Estimated by a model fitted to DFT

compound; system; method; result
germanium; Fe in interstitial configuration in charge state +3; ML-predicted HSE06; energy barrier for diffusion (excluding formation) 0.71 eV
cuprite Cu2O; Ag interstitial with charge +1; estimated HSE06; migration barrier 0.26 eV